Cd(0001)–arsenene monolayer interface / ML-r²SCAN+rVV10 with HSE06 band edges (remark: this method failed a lab check) / n-type Schottky barrier 0.49 eV
amorphous Nb–Bi–O (16.9 at.% Nb, 16.3 at.% Bi and 66.8 at.% O) / ML-r²SCAN with HSE06's shift (remark: a learned potential made the glass; this method failed a lab check) / predicted Tauc optical gap 3.75 eV
a-Ge0.8Ta0.2O2.1 deposited on GaN / ML-r²SCAN with hybrid band edges (remark: a learned potential made the glass; this method failed a lab check) / conduction band offset (CBO, barrier for electrons) 1.26 eV
amorphous Al56Cu24Si20 oxide / ML-r2SCAN (remark: a learned potential made the glass) / DC dielectric constant 8.2
amorphous Si–Ti–O–N (18.1 at.% Si, 17.4 at.% Ti, 50.9 at.% O and 13.5 at.% N) / an ML model of a learned potential / density 3.22 g/cc
Pb8O7(O2) (space group C2/c), (10-1) surface / ML-r2SCAN / surface energy per unit area 0.18 J m⁻²
monoclinic Y2CoMn2 (space group C2/m, no. 12), pair of Co_Mn and Mn_Co antisite defects, charge: 0 / ML-r2SCAN / formation energy of a pair of neighbouring anti-site defects 0.06 eV
orthorhombic BiInS3 (space group Pnma, no. 62), vacant In site, growth conditions giving the lowest defect formation energy / ML-r²SCAN+rVV10 with HSE06 band edges (remark: further charges may be stable) / energy of defect formation with the Fermi level at the gap centre 1.65 eV
orthorhombic Sr2Bi2O7 (space group Imma, no. 74), Fe dopant on a Bi site / ML-HSE06 (remark: further charges may be stable) / charge-state transition level (1+/0) referenced to the VBM 0.57 eV
orthorhombic Zn3MoO5(010) (space group Cmc2_1, no. 36) / ML-r2SCAN / surface energy per unit area 0.96 J m⁻²
MgSe (space group Fm-3m), P on Se's site, in the growth that favours it most / ML-r²SCAN with HSE06 band edges (remark: further charges may be stable) / energy of defect formation with the Fermi level at the gap centre 0.74 eV
In0.1875Ga0.8125Sb/Hg0.5625Cd0.4375Se0.9375Te0.0625 on GaSb(110) / ML-HSE06 with spin–orbit coupling (remark: this method failed a lab check) / VBM of In0.1875Ga0.8125Sb relative to Hg0.5625Cd0.4375Se0.9375Te0.0625 0.93 eV
monoclinic BaSrAs6 (space group Cm, no. 8) / ML-HSE06 / predicted VBM–CBM gap 0.00 eV
rhombohedral Hf9Sn3W9C16 (space group R3m, no. 160), Hf vacancy (Va_Hf) diffusion, path: the easiest / ML-r²SCAN on a learned potential's paths / activation energy for migration 3.57 eV
monoclinic LiAlS2 (lithium aluminum disulfide) (space group P2/m, no. 10) / ML-HSE06 / high-frequency dielectric constant ε_∞ 4.28
monolayer ZrNCl on In(101) / ML-r²SCAN+rVV10 / unrelaxed interfacial cleavage energy 0.32 J m⁻²
Sc6P2OS3 (space group C2/m) / ML-r2SCAN / ħω_p 3.34 eV
amorphous NbTe (atomic ratio Nb:Te = 52:48) / ML-r2SCAN (remark: a learned potential made the glass) / density 6.79 g/cc
monoclinic La3GaO6 (space group C2/c, no. 15), La self-interstitial / ML-DD-RSH-CAM (remark: further charges may be stable) / charge-state transition level (1+/0) referenced to the VBM 5.84 eV
triclinic Cs2SiAg2GeTe6(11-1) (space group P-1, no. 2) / ML-r²SCAN+rVV10 / ionization potential 4.32 eV
amorphous S34Zr24Ge14Se28 / ML-r²SCAN+rVV10 (remark: a learned potential made the glass) / density 4.36 g/cc
Ca2N–BiOI monolayer interface / ML-r²SCAN+rVV10 with HSE06 band edges (remark: this method failed a lab check) / n-type Schottky barrier -0.73 eV
monoclinic Ge5TeSe4 (space group Cm, no. 8) / ML-r2SCAN / formation energy per atom -0.13 eV atom⁻¹
orthorhombic Sr3CrF8 (space group Immm, no. 71) / ML-HSE06 / predicted VBM–CBM gap 4.19 eV
Zn2In2S5 homobilayer / ML-r²SCAN+rVV10 (remark: this method failed a lab check) / ideal work of separation 0.521 J m⁻²
Ir(100)–HfSe2 monolayer interface / ML-r²SCAN+rVV10 with HSE06 band edges (remark: this method failed a lab check) / n-type Schottky barrier 0.46 eV
monoclinic Sm2Si2O7 (samarium disilicate) (space group P2_1/c, no. 14) / ML-r2SCAN / shear modulus 52 GPa
hexagonal La3Mg12ScP12 (space group P6_3/mmc, no. 194) / ML-r2SCAN / formation energy per atom -1.06 eV atom⁻¹
hexagonal ScCl3 (scandium(III) chloride) (space group P6_3/m, no. 176), (12-30) surface plane, from the bulk band edges / ML-r²SCAN+rVV10 / ionization potential 8.37 eV
La2Sn2O7 (space group C2/m), (110) surface / ML-r2SCAN / surface energy per unit area 0.86 J m⁻²
amorphous CoFeP (atomic ratio Co:Fe:P = 47:32:21) / ML-r2SCAN (remark: a learned potential made the glass; the modulus is about 15% above a fully relaxed glass's) / Young's modulus (Y) 161 GPa
orthorhombic La3YS4 (space group Cmmm, no. 65), pair of La_S and S_La antisite defects, charge: 0 / ML-r2SCAN / formation energy of a pair of neighbouring anti-site defects 7.55 eV